# Surrogate-model predictions for possibly hypothetical materials (not calculations)

ML-r2SCAN+rVV10 predicts that Bi5CuO8 (C2) has a predicted band gap of 1.0 eV.
ML-r2SCAN+rVV10 gives BaCa2Te3 (P-3m1) a predicted band gap of 1.7 eV.
ML-r2SCAN+U+rVV10 gives SbSF (C2/m) a predicted band gap of 1.9 eV.
ML-PBEsol gives Th16Au17In15 (I-43m) a predicted band gap of 0.0 eV.
ML-r2SCAN gives BaHfOS2 (Pnma) a predicted band gap of 2.2 eV.
ML-r2SCAN+rVV10 gives Sb3TeS2 (P-3m1) a predicted band gap of 0.0 eV.
ML-r2SCAN predicts that BaLaCu2Ga2 (P-3m1) has a predicted band gap of 0.0 eV.
ML-r2SCAN+rVV10 gives AgZnBi (C2/m) a predicted band gap of 0.0 eV.